# Estimates from a network trained on simulations for known or invented materials (not simulated directly)

ML-DFT-r2SCAN predicts that As2Pd5Pt2 [P-1] has a lowest plasma frequency of 3.2 eV.
ML-DFT-r2SCAN predicts that SrZnAu intermetallic [#12] has a cohesive energy with spin-orbit coupling of 2.9 eV/atom.
ML-r2SCAN+SOC gives Cd₂FO₄P [#15] a valence spin splitting of 0.0 meV.
ML-DFT-r2SCAN predicts that Ag₂AlClO₆ [#166] has a birefringence of 0.02.
ML-r2SCAN+rVV10 predicts that barium cerium cadmium sulfide (Ba₂CeCdS₅) [#36] has a volume of 27 Å³/atom.
ML-DFT-r2SCAN gives WMoRuCo [Pmmm] an interband ε2 (0.75 eV) of 54.
ML-DFT-r2SCAN predicts that LaZn3BO6 [Pm] has a predicted least direct gap slope with log volume of -2.0 eV.
ML-r2SCAN+SOC gives BrHMn₂Te [#5] a valence spin splitting of 15.5 meV.
ML-r2SCAN+rVV10 gives strontium thorium copper selenide (Sr₁₄ThCu₂Se₁₅) [#12] (evaluated at temperature T = 300 K) a four phonon percent of heat carrying phonons scattering of 14.
ML-r2SCAN+rVV10 gives calcium palladium vanadium oxide (Ca₂PdV₂O₈) [#14] a Debye temperature of 383 K.
ML-DFT-r2SCAN predicts that CuEuS₂SeY [#63] has a distance to the next conduction band of 0.2 eV.
ML-DFT-r2SCAN predicts that Hf₆N₁₀Sc₄Se₅ [#1] has a highest polar longitudinal frequency of 793 cm-1.